Formula & Theory & Remark & Mass per unit volume [g/cm^3] \\
\hline
amorphous 69Al$_{2}$O$_{3}$–31Ga$_{2}$O$_{3}$ (mol%) & ML-r²SCAN+rVV10 & a learned potential made the glass & 3.84 \\
amorphous Hf52Si31Mg17 oxide & ML-r²SCAN+rVV10 & a learned potential made the glass & 6.39 \\
amorphous Hf58In24Ta18 oxide & ML-r²SCAN+rVV10 & a learned potential made the glass & 8.67 \\
amorphous Si37Ti27La21B15 oxide & ML-r²SCAN+rVV10 & a learned potential made the glass & 3.71 \\
a-In$_{47}$Se$_{38}$Te$_{15}$ & ML-r²SCAN+rVV10 & a learned potential made the glass & 5.81 \\
amorphous 49.3La$_{2}$O$_{3}$–50.7BaO (mol%) & ML-r²SCAN+rVV10 & a learned potential made the glass & 5.82 \\
Zr$_{74}$Sr$_{14}$Ta$_{12}$ metallic glass & ML-r²SCAN & a learned potential made the glass & 6.57 \\
amorphous La39Al31Ba21Co9 oxide & ML-r²SCAN+rVV10 & a learned potential made the glass & 5.21 \\